# A fitted model's guesses for materials that may not exist

With ML-r2SCAN+rVV10, we obtain for a-Sb₀.₅Te₀.₃₆K₀.₁₄ (remark: a learned potential made the glass) a density of 5.60 g/cm³.
Calculations on Zr₀.₇₅Nb₀.₁₃P₀.₁₂ metallic glass with ML-DFT-r2SCAN (remark: a learned potential made the glass) yield a density of 6.58 g/cm³.